Compound & Method & Remark & Work of separation (WoS) [J m⁻²] \\
\hline
InTaO$_{4}$(−111)/Ir(001) interface & ML-r2SCAN+rVV10 & this method failed a lab check & 1.71 \\
Pd(111) on B-ended MgB2(0001) (aluminium diboride structure) & ML-r2SCAN+rVV10 & this method failed a lab check & 4.66 \\
LiCl(110)/TiN(001) interface & ML-r2SCAN+rVV10 & this method failed a lab check & 0.47 \\
Li(110) on Ta2C(01−11) (anti-CdI2 structure) & ML-r2SCAN+rVV10 & this method failed a lab check & 2.10 \\
Ir(001) on N-ended Ta2N(11−21) (ε-Fe2N structure) & ML-r2SCAN+rVV10 & this method failed a lab check & 3.97 \\
Pd(111) on CaWO4(001) (scheelite structure) & ML-r2SCAN+rVV10 & this method failed a lab check & 0.71 \\
Sr$_{2}$TiO$_{4}$(001)/CoAl(110) interface & ML-r2SCAN+rVV10 & this method failed a lab check & 1.00 \\
Ti$_{2}$N(110)/In(101) interface & ML-r2SCAN+rVV10 & this method failed a lab check & 2.59 \\
NiGe(210)/La(001) interface & ML-r2SCAN+rVV10 & this method failed a lab check & 2.85 \\
Sc$_{2}$Si$_{2}$O$_{7}$(110)/Fe(110) interface & ML-r2SCAN+rVV10 & this method failed a lab check & 1.24 \\
Bi$_{2}$O$_{3}$(010)/Sb(0001) interface & ML-r2SCAN+rVV10 & this method failed a lab check & 0.27 \\
Pt$_{2}$Si(112)/NiAl(110) interface & ML-r2SCAN+rVV10 & this method failed a lab check & 3.15 \\
Fe(110) on TiSi(210) (FeB structure) & ML-r2SCAN+rVV10 & this method failed a lab check & 3.79 \\
Na(110) on ZrO2(210) (polar orthorhombic hafnia structure) & ML-r2SCAN+rVV10 & this method failed a lab check & 0.87 \\
NiAl(110) on TiO2(110) (brookite structure) & ML-r2SCAN+rVV10 & this method failed a lab check & 0.95 \\
MoB(112)/Ta(110) interface & ML-r2SCAN+rVV10 & this method failed a lab check & 5.12 \\